All results below come from a machine-learned surrogate that estimates what the named method would give; none is a calculation or measurement. Some random noise has been added.

[ML-r2SCAN+rVV10] The relaxed separation work for the Au(111)/MoN-ended MoN(11-20) (δ-MoN structure) interface with 0.81 ML of Cl (remark: this method has passed no lab check, and failed one on pairs that react) is 1.2 J/m².
The short answer is that the ML-r2SCAN relaxed separation energy per unit area for a layer of CuAu(101) on a substrate of TaN(110) (rock salt structure) with H at a dose of 6.1e14 cm^-2 sandwiched between them (remark: not checked against measurements) is 1.0 J/m².
In ML-r2SCAN, the relaxed separation work (lower of the values for leaving the impurity on the film or on the substrate) associated with Au(001) on rhenium diboride-type ReB2(10-10) with 3.1e14 S atoms per square centimetre where the two meet (remark: not checked against measurements) is 1.5 J/m2.
Within the ML-r2SCAN+rVV10 approximation, the work of separation (relaxed separated slabs minus the joined interface, per unit area, with the impurity on its preferred side) for Cu(001) on rock salt-type TaN(001) with O at 1/4 monolayer coverage trapped beneath the film (remark: this method has passed no lab check, and failed one on pairs that react) takes the value 1.5 J/m².
For the relaxed work of adhesion for the interface between Nb(110) and S-ended 211 MAX-type Ti2SC(0001) containing F at an areal density of 7.9 nm^-2 (remark: not checked against measurements), the ML-r2SCAN value is 0.0 J/m2.
In the ML-r2SCAN description of the W(110)/Sr-ended cubic perovskite-type SrVO3(001) interface after the addition of O at 11.4 atoms per nm² (remark: not checked against measurements), the work of separation after relaxation is 1.1 J/m².
Within ML-r2SCAN, the work of separation after relaxation for Al(111) bonded to Si3N4(10-10) (β-silicon nitride structure) with B at 3/4 monolayer coverage in between (remark: not checked against measurements) comes to 1.51 J/m².
With the ML-r2SCAN functional, the relaxed separation energy per unit area for Mo(110) on CaO(110) (rock salt structure) with 6.2 atoms/nm² of F where the two meet (remark: not checked against measurements) works out to 1.42 J/m2.
